According to ML-r2SCAN+rVV10, C$_{10}$H$_{6}$Cl$_{3}$NO$_{2}$S (P$\bar{1}$, no. 2) has a modulus of elasticity in shear of 5.6 GPa. According to ML-r2SCAN with HSE06 band edges, $\mathrm{O_{i}}$ in Bi$_{2}$W$_{3}$O$_{12}$ (Pbcn, no. 60) (growth conditions giving the lowest defect formation energy) (remark: further charges may be stable) has a defect formation enthalpy with the Fermi energy at midgap of 1.75 eV. According to ML-DFT-r2SCAN, MnZnFe$_{5}$ (P$\bar{4}$n2, no. 118) has a bare plasma frequency ω$_{pl}$ of 4.52 eV. At the ML-HSE06+SOC level, the ZnSTe (37.5% Te)–AlGaAs (93.75% Al) heterointerface (substrate: MgS$_{0.75}$Te$_{0.25}$(001)) (remark: this method failed a lab check) shows a valence band offset ΔE$_{v}$ (positive if lower in the second layer) of -0.05 eV. At the ML-DFT-HSE06 level, NiAgZn$_{2}$ (R$\bar{3}$m, no. 166) shows a predicted energy gap of 0.00 eV. According to ML-r2SCAN+rVV10, MgAu$_{2}$S$_{2}$ (P3$_{1}$21, no. 152) has an E$_{f}$ of -0.61 eV atom⁻¹. At the ML-DFT-r2SCAN level, the (001) face of Ti$_{2}$FePd$_{2}$ (I4/mmm, no. 139) shows a work function Φ of 4.53 eV. According to ML-r2SCAN+rVV10, NaAgCl2 (Cmcm) has a predicted energy gap of 2.48 eV. According to ML-r2SCAN+rVV10, Ba$_{2}$PdCuBi$_{2}$ (P$\bar{6}$m2, no. 187) has a predicted energy gap of 0.00 eV. At the ML-DFT-r2SCAN level, a-Si$_{0.93}$Ta$_{0.07}$O$_{x}$N$_{y}$ (N/(N+O) = 0.4) (remark: a learned potential made the glass) shows a predicted band gap including tail states of 2.52 eV. At the ML-DFT-r2SCAN level, B$_{4}$Te$_{3}$AsAu$_{3}$S$_{6}$ (R3c, no. 161) (remark: without LO-TO splitting) shows a maximum zone-center phonon frequency (no LO-TO splitting) of 888 cm⁻¹. According to ML-r2SCAN+rVV10, Rb2UO2Se2 (C2/m) has an electron effective mass of 10.6 mₑ. According to ML-DFT-HSE06, the (012) face of Si$_{4}$C$_{2}$ON$_{2}$ (Pnma, no. 62) (from the bulk band edges) has an IP of 6.86 eV. At the ML-DFT-r2SCAN level, NdGa$_{2}$Si$_{3}$Au$_{3}$O$_{15}$ (Pm, no. 6) shows an E$_{f}$ of -1.98 eV atom⁻¹. According to ML-DFT-r2SCAN, LaNb$_{5}$Ga$_{7}$ (Imm2, no. 44) has an E$_{f}$ of -0.42 eV atom⁻¹. According to ML-HSE06+SOC, the In$_{0.9375}$Ga$_{0.0625}$As$_{0.625}$P$_{0.375}$–InAs heterointerface (substrate: In$_{0.75}$Al$_{0.25}$P(110)) (remark: this method failed a lab check) has a conduction band offset ΔE$_{c}$ (positive if lower in the first layer) of -0.17 eV.